crystal  symmetry  case  method  result
C7H7NO5S  P-1  at 300 K  ML-r²SCAN  isotopically pure lattice thermal conductivity 1.4 W/(m K)
mercury cadmium zinc selenide HgCd₂ZnSe₄  No. 31  -  ML-r²SCAN+rVV10  mean lattice thermal conductivity with one isotope of each element at 300 K by the Boltzmann equation in r2SCAN 1.2 W/(m K)
tin ditelluride  No. 142  -  ML-r²SCAN+rVV10  mean lattice thermal conductivity with one isotope of each element at 300 K by the Boltzmann equation in r2SCAN 0.5 W/(m K)
Cu₃S₂Se₂Ta  No. 156  temperature: 300  ML-r²SCAN  mean lattice thermal conductivity with one isotope of each element at 300 K by the Boltzmann equation in r2SCAN 4 W/(m K)
Mg₄OSe₃  No. 121  temperature: 300  ML-r²SCAN+rVV10  mean lattice thermal conductivity with one isotope of each element at 300 K by the Boltzmann equation in r2SCAN 12 W/(m K)
Ba2SnTe3  P21/m  at 300 K  ML-r²SCAN  isotopically pure lattice thermal conductivity 0.9 W/(m K)
Ba₂O₆SbY  No. 14  temperature: 300  ML-r²SCAN  mean lattice thermal conductivity with one isotope of each element at 300 K by the Boltzmann equation in r2SCAN 2.3 W/(m K)
silver chromium titanium sulfide Ag₂Cr₂TiS₆  No. 162  temperature: 300  ML-r²SCAN+rVV10  mean lattice thermal conductivity with one isotope of each element at 300 K by the Boltzmann equation in r2SCAN 1.3 W/(m K)
barium platinum rhodium oxide Ba₂PtRhO₆  No. 12  300 K  ML-r²SCAN  isotopically pure lattice thermal conductivity 6 W/(m K)
Hf7ZrPt8O32  P2/c  temperature: 300  ML-r²SCAN  mean lattice thermal conductivity with one isotope of each element at 300 K by the Boltzmann equation in r2SCAN 13 W/(m K)
Ba4Cu2WMoO12  P4/m  at 300 K  ML-r²SCAN  isotopically pure lattice thermal conductivity 2.7 W/(m K)
K2Ca4Ge8O21  P-1  -  ML-r²SCAN  mean lattice thermal conductivity with one isotope of each element at 300 K by the Boltzmann equation in r2SCAN 1.4 W/(m K)
Ca3NiMnO6  R-3c  at 300 K  ML-r²SCAN+U  isotopically pure lattice thermal conductivity 5 W/(m K)
magnesium cadmium telluride MgCd₂Te₃  No. 9  300 K  ML-r²SCAN  isotopically pure lattice thermal conductivity 4 W/(m K)
GeMg₄S₄  No. 205  -  ML-r²SCAN+rVV10  mean lattice thermal conductivity with one isotope of each element at 300 K by the Boltzmann equation in r2SCAN 4 W/(m K)
O₄Pa₂Se  No. 166  temperature: 300  ML-r²SCAN  mean lattice thermal conductivity with one isotope of each element at 300 K by the Boltzmann equation in r2SCAN 7 W/(m K)